Approximate values from a learned model for possibly hypothetical materials

Formula & Theory & Remark & Unrelaxed work of separation [J/m²] \\
\hline
amorphous SiO2–crystalline CuNb interface & ML-r²SCAN & a learned potential made the glass & 1.81 \\
crystalline Mo3ScN4 on amorphous ZrO2 with 7 O/nm² between them & ML-r²SCAN & a learned potential made the glass & 3.89 \\
amorphous Al2O3–GaW interface, with 2 O/nm² at the interface & ML-r²SCAN & a learned potential made the glass & 1.41 \\
amorphous ZrO2–crystalline MnCd interface, with 2 O/nm² at the interface & ML-r²SCAN & a learned potential made the glass & 1.97 \\